Surrogate-model predictions

According to ML-estimated HSE06, the Ag_Hf-Fe_Hf pair in monoclinic HfO2 (P21/c) (remark: shallow levels aren't counted) has a position of the -3/-4 level above the VBM of 2.52 eV. At the ML-HSE06 level, Be on the Si site next to substitutional Mg on the C sublattice in 4H-SiC (remark: shallow levels aren't counted) shows a transition level above valence band (-1/-2) of 2.16 eV. According to ML-predicted HSE06, a complex of substitutional Ag on the Si sublattice and In at a Si site in silicon (remark: shallow levels aren't counted) has a position of the 0/-1 level above the VBM of 0.67 eV. At the estimated HSE06 level, S on the O sublattice adjacent to Ta occupying one Zr site in monoclinic ZrO2 (P21/c) (remark: shallow levels aren't counted) shows a transition level above valence band (+3/+1) of 1.74 eV.